Calculated results with some random noise added

Q: What does approximate HSE06 give for B occupying one C site and an interstitial O atom on neighbouring sites in 4H-SiC?
A: The ε(+2/+1) above the valence band maximum is 0.46 eV.

Task: estimate the approximate HSE06 result for the 1NN complex of a single Si atom replacing Zr with F at an interstitial site in monoclinic ZrO2 in P21/c (remark: the host may rearrange around Si_Zr–F_i(0); Si_Zr–F_i can rearrange into a lower defect).
Answer: location of ε(0/-1) above the valence band edge 1.56 eV